# Neural-network predictions for real and hypothetical materials (not calculations)

Within ML-PBE0, Sn3WO6 [R3, No. 146] (remark: without LO-TO splitting) is found to have an ω_max(Γ) of 831 1/cm.
CsNiPaTe3 [P21/m, No. 11] was studied in ML-r²SCAN+rVV10 (remark: without LO-TO splitting), where its ω_max(Γ) equals 200 1/cm.
Ba2TeSe [P4/mmm, No. 123] was studied in ML-r²SCAN+rVV10 (remark: without LO-TO splitting), where its ω_max(Γ) equals 123 1/cm.
Within ML-r²SCAN, Sc4Mn3SiO14 [R-3m, No. 166] (remark: without LO-TO splitting) is found to have an ω_max(Γ) of 818 1/cm.
NiSO4 (nickel sulphate) [Imma, No. 74] was studied in ML-r²SCAN+U (remark: without LO-TO splitting), where its ω_max(Γ) equals 1222 1/cm.
Ir2La3 [P63/mmc, No. 194] was studied in ML-r²SCAN (remark: without LO-TO splitting), where its ω_max(Γ) equals 140 1/cm.
Ba2GaNbO6 [R-3m, No. 166] was studied in ML-r²SCAN (remark: without LO-TO splitting), where its ω_max(Γ) equals 803 1/cm.
Within ML-r²SCAN, HfGe2O6 [P42/mnm, No. 136] (remark: without LO-TO splitting) is found to have an ω_max(Γ) of 834 1/cm.